Estimates, from a fitted model

# ML-estimated electron affinity [eV]; ML-estimated thermal conductivity [W/(m K)]
N1 Rb3: 1.8 1.3
Ge1 Ni2 Se4 Sr1: 4.4 1.2
CH$_{6}$NGeI$_{3}$ (No. 221): 3.9 1.1
potassium auride: 2.0 4.9
Ba2 In1 Pr1 S5: 3.3 0.9
Al$_{0.72}$Sn$_{1.28}$N$_{2}$: 3.7 12
Eu2NiF8: 5.0 2.4
As2 C1 Cl3 F5 Sn1: 3.4 0.9